Estimated by a model fitted to DFT

Within ML-estimated HSE06, the Na_Hf-S_O complex in polar orthorhombic HfO2 (remark: shallow levels aren't counted) is found to have a +1/-1 level relative to the VBM of 2.35 eV.